Estimates, from a fitted model

# ML-estimated energy of formation [eV/atom]; ML-estimated Debye temperature [K]; ML-estimated total thermal conductivity [W/(m K)]; ML-estimated linear expansion coefficient [10⁻⁶/K]
NaRuNO is -0.72 399 11.6 14.4
CoB₀.₈₇₆N₂.₀₄₄ is -0.31 673 34.1 7.6
BiV₃O₉ is -2.1 335 1.59 9.3
Pr₄Cd₃Se₉ is -1.6 205 0.94 10.7
Ba₃AlSe₄F (space group #62) is -2.3 214 0.84 17.1
KSrN is -0.34 255 2.49 21.4
K₂Pr₂InGa₂Pd₂ is -0.59 174 7.6 20.2
Co₂O₃ (space group #12) is -1.3 576 14.6 8.3